Machine-learning estimates, not calculations

1. cubic ScSb (100)/hexagonal PtSn (10-10) interface: ML-predicted r2SCAN+rVV10 ideal work of separation 1.03 J/m2
2. cubic LuMg (110)/cubic YB12 (111) interface: ML-predicted r2SCAN+rVV10 ideal work of separation 4.96 J/m2
3. orthorhombic Mo2C (101)/tetragonal YVO4 (100) interface: ML-predicted r2SCAN+rVV10 (remark: this method failed a lab check: work of separation) ideal work of separation 1.62 J/m2
4. Fm-3m Cu(100) on Im-3 IrSb3(110): ML-predicted r2SCAN+rVV10 (remark: this method failed a lab check: work of separation) ideal work of separation 2.05 J/m2
5. cubic Rh (100)/monoclinic Hf2Te (001) interface: ML-predicted r2SCAN+rVV10 ideal work of separation 3 J/m2
6. Pnnm Ti2Se(010) on P-3m1 PdTe2(0001): ML-predicted r2SCAN+rVV10 ideal work of separation 2.16 J/m2
7. Cmcm CrB(111) on Pm-3m ZrRu(100): ML-predicted r2SCAN+rVV10 ideal work of separation 4.48 J/m2
8. cubic ScF3 (110)/tetragonal Si3Ge (112) [diamond structure (110)] interface: ML-predicted r2SCAN+rVV10 ideal work of separation 1.27 J/m2